Surrogate-model predictions

Formula & Method & Work of separation [J/m2] \\
\hline
β-MoTe2(001) on a tetragonal Ta4N5(100) substrate & surrogate r²SCAN+rVV10 & 1 \\